Estimates only: a machine-learned model predicted what each named method would give, and no value below is a calculation or measurement. Some random noise has been added.

Within ML-estimated HSE06, the total binding energy for a vacancy whose nearest neighbours include two As and one Zn in Si (remark: all defects neutral) comes to about 5.23 eV.
ML-estimated HSE06 puts the total binding energy (neutral cluster relative to all its separate neutral parts, positive if bound) for the B2SeV cluster in silicon at 4.1 eV.
[ML-estimated HSE06] The neutral binding energy (referenced to the two isolated neutral defects, positive if pairing is favoured) for Nb at a site normally held by Si adjacent to the Ta interstitial in SiGe, ordered as zinc blende (the real alloy is random) is 1.3 eV.
Question: For the SIn2V complex in Ge (Fd-3m) (remark: all defects neutral), what is the total vacancy-dopant binding energy in ML-estimated HSE06? Answer: about 4.1 eV.
For a single Ba atom replacing Ge in the first coordination shell of substitutional Na on the Ge site in germanium, ML-estimated HSE06 gives the pair binding strength (energy by which the neutral pair lies below its separate neutral constituents) as about 3.0 eV.
Note on a single Ni interstitial as a nearest neighbour of In on the Ge sublattice in SiGe, ordered as zinc blende (the real alloy is random): pair dissociation energy (energy needed to split the neutral pair into isolated neutral defects) with ML-estimated HSE06 is about 1.1 eV.
The ML-estimated HSE06 data give the binding energy for one Cu atom in an interstitial position adjacent to an extra Li atom between lattice sites in Si (remark: all defects neutral) as 0.7 eV.
System: a defect pair in SiGe, ordered as zinc blende (the real alloy is random) with substitutional In on the Ge site next to the Nb-on-Ge substitution; functional: ML-estimated HSE06; neutral-pair binding energy (positive when the pair is more stable than its separate neutral parts): 1.4 eV.
The ML-estimated HSE06 neutral complex binding energy for substitutional vanadium on the Ge site in the first coordination shell of an interstitial Co atom in SiGe, ordered as zinc blende (the real alloy is random) is 1.3 eV.
We consider a defect pair in SiGe with substitutional Ag on the Ge site next to the P_Si substitutional defect (remark: all defects neutral), for which the ML-estimated HSE06 defect-pair binding energy is 1.95 eV.
Turning to a complex of W on the Si sublattice and a single Ge atom replacing Si at nearest-neighbour separation in Si, the ML-estimated HSE06 pair binding energy (neutral charge states, negative if unbound) amounts to 0.11 eV.
For reference, the ML-estimated HSE06 pair binding energy (neutral charge states, negative if unbound) for the Nb interstitial paired with Se substituting for Si at nearest-neighbour distance in Si (Fd-3m) is 0.9 eV.
[ML-estimated HSE06] The pair stabilization energy (energy saved by combining two neutral defects into a neutral complex) for a single Co atom replacing Ge as a nearest neighbour of an extra Ru atom between lattice sites in SiGe (F-43m) is 1.71 eV.
For vanadium on the Si sublattice next to Zr occupying one Ge site in SiGe (F-43m), the binding energy (drop in energy from two distant neutral defects to one neutral pair) expected from ML-estimated HSE06 is 2.5 eV.
In this work, the pair stabilization energy (energy saved by combining two neutral defects into a neutral complex) for one Be atom in place of a host Si atom and the Ru-on-Si substitution in adjacent positions in the silicon lattice at the ML-estimated HSE06 level is 1.34 eV.
The neutral complex binding energy for SiGe (F-43m) with an interstitial Pd atom sitting right next to Nb at a site normally held by Si, according to ML-estimated HSE06, is about 0.3 eV.
Based on ML-estimated HSE06, the binding energy (cost of moving the two defects far apart, all species neutral) for a single F interstitial immediately neighbouring the As-on-Ge substitution in SiGe is estimated at 1.41 eV.
The ML-estimated HSE06 number for the interstitial trapping energy of the Zn4V cluster in silicon after capturing an interstitial Fe atom (remark: all defects neutral) is about 2.12 eV.
